Surrogate-model predictions

1. diamond-cubic germanium, substitutional Al impurity complexed with a substitutional O impurity: estimated HSE06 (remark: shallow levels aren't counted) (0/+) charge transition level above the VBM 0.34 eV
2. hexagonal boron nitride, B-site Si complexed with B-site W: estimated HSE06 complex binding energy (p-type limit, EF = Ev, isolated defects minus complex) -2.28 eV